Output of a DFT surrogate for possibly hypothetical materials

- GaSb0.25As0.75/GaP0.25As0.75 heterostructure on InP(001): ML-HSE06 with spin–orbit coupling predicted first layer's gap 0.61 eV
- rhombohedral ZrTiIr in #166: ML-r²SCAN universal anisotropy index 0.31
- ZnCl2 in C2/m: ML-r2SCAN+rVV10 vibrational free energy (100 K) 25.7 meV/atom
- triclinic ZnCdAg4SnPbS8 in #2: ML-r²SCAN hole Frohlich coupling 1.02